Crystal & Space group & Theory & High-frequency dielectric constant ε$_∞$ (r2SCAN) \\
\hline
Cd$_2$SiO$_5$ & #44 & ML-r²SCAN & 3.10 \\